# Output of a DFT surrogate for known or invented materials (not first-principles results)

According to ML-r²SCAN, the crystalline CrNb/a-Al$_{2}$O$_{3}$ interface (remark: a learned potential made the glass; this method failed a lab check) has an effective workfunction Φ$_{eff}$ of 3.9 eV. According to an ML model of the study of adsorption in HSE06 (starting from r2SCAN's structures), the tetragonal Sc$_{3}$As (110) surface (P4$_{2}$/n, No. 86) has a Cl adsorption energy (HSE06) of -3.1 eV.